Values estimated by a neural network for materials that may not exist (not simulated directly).

CuCrO2(01-12) (R-3m)/PbTiO3(100) (P4mm) interface by ML-r2SCAN+rVV10 (remark: this method failed a lab check) → W_sep 1.81 J m⁻²